Within ML-r2SCAN+rVV10 with HSE06 band edges, the MgWO4(010) (P2/c)/CdSe(110) (F-43m) heterointerface is found to have a ΔEv (MgWO4 relative to CdSe) of -1.98 eV.